Task: estimate the ML-r2SCAN meta-GGA result for OsTa in contact with zirconia (remark: a learned potential made the glass).
Answer: unrelaxed work of separation 3.67 J/m²